Neural-network predictions for known or invented materials (not simulated directly):

| formula | space group | system | theory | remark | result |
|---|---|---|---|---|---|
| RbCd4P3 | P4/mmm | (100) surface | ML-r2SCAN meta-GGA | - | ionization energy 4.07 eV |
| amorphous Si0.75La0.25O1.51N0.25 | - | - | an ML model of a learned potential | - | density 3.50 g/cm³ |
| AgIn5S8 | C2 | - | ML-r2SCAN meta-GGA | - | hole mass 1.27 m_e |
| Hf(0001) on top of TaSi2(10−11) | - | - | ML-r²SCAN+rVV10 | this method failed a lab check | work of separation 4.09 J/m² |
| bismuth dioxide | Fm-3m | - | ML-r2SCAN meta-GGA | - | bulk modulus 151 GPa |
| Li3Zn2SbO6 | C2/m | N on O's site | ML-DD-RSH-CAM | further charges may be stable | transition level above valence band (+1/0) 2.11 eV |
| Hf14Fe22Ni6Mo7Rh | R-3m | - | ML-r2SCAN meta-GGA | - | energy of formation -0.19 eV/atom |
| Li16Hf8WMo7O48 | P1 | - | ML-r²SCAN+U | - | bulk modulus 102 GPa |
| W2Te3Se | P6_3/mmc | (21-30)-oriented surface, from the bulk band edges | ML-HSE06 hybrid DFT | - | ionization energy 4.98 eV |
| copper | - | dilute Sc dopant | ML-r2SCAN meta-GGA | - | heat of solution from its element 0.03 eV |
| Li8OBr3Cl3 | R-3m | (01-12)-oriented surface | ML-r2SCAN meta-GGA | - | surface energy 0.23 J/m2 |
| intermetallic Ca3Co2Ga3 | C2/m | - | ML-r2SCAN meta-GGA | - | energy of formation -0.27 eV/atom |